Surrogate-model predictions

| crystal | symmetry | case | functional | result |
|---|---|---|---|---|
| ZnO (zinc oxide) | - | Ca(Zn)-H(i) pair | estimated HSE06 | binding energy (energy released on pairing) for Fermi energy at mid-gap 0.23 eV |
| cubic Y2O3 | - | Mn atom occupying an Y lattice site adjacent to a C atom occupying an Y lattice site | ML-predicted HSE06 | binding energy (energy released on pairing) for C(Y)^2- + Mn(Y)^1- -> (C(Y)–Mn(Y))^3- 0.68 eV |
| HfZrO4 (HZO) | Pc, No. 7 | Ge(Hf)-Ti(Zr) pair, alloy with ordered site occupancy | ML-predicted HSE06 | binding energy (energy released on pairing) for neutral defects 0.22 eV |
| C | Fd-3m | Al on C's site next to Mo on C's site | estimated HSE06 | binding energy (energy released on pairing) for Fermi energy at the valence band edge 1.79 eV |
| monoclinic hafnium oxide | - | Nb(Hf)-W(Hf) pair | estimated HSE06 | binding energy (energy released on pairing) for neutral defects 0.05 eV |
| beta-Ga2O3 | C2/m | interstitial F next to interstitial H | ML-predicted HSE06 | binding energy (energy released on pairing) for F(i)^0 + H(i)^1+ -> (F(i)–H(i))^1+ 0.29 eV |
| α-quartz SiO2 | P3221 | F on O's site next to Y on Si's site | surrogate HSE06 | binding energy (energy released on pairing) for neutral defects 6.33 eV |
| 4H-silicon carbide | P63mc, No. 186 | Ga(Si)-K(i) pair | ML-HSE06 | binding energy (energy released on pairing) for Ga(Si)^1- + K(i)^1+ -> (Ga(Si)–K(i))^0 0.68 eV |
| HfSiO4 | I41/amd | interstitial Co next to interstitial H | estimated HSE06 | binding energy (energy released on pairing) for neutral defects 3.23 eV |
| Cu2O (cuprous oxide) | Pn-3m, No. 224 | As(O)-Cl(O) pair | ML-predicted HSE06 | binding energy (energy released on pairing) for As(O)^0 + Cl(O)^1+ -> (As(O)–Cl(O))^1+ 0.24 eV |
| GaN (gallium nitride) | - | Ca(Ga)-Sc(Ga) pair | ML-HSE06 | binding energy (energy released on pairing) for Fermi energy at the valence band edge 0.07 eV |
| theta-alumina | - | Cl(O)-Hf(Al) pair | surrogate HSE06 | binding energy (energy released on pairing) for neutral defects 1.96 eV |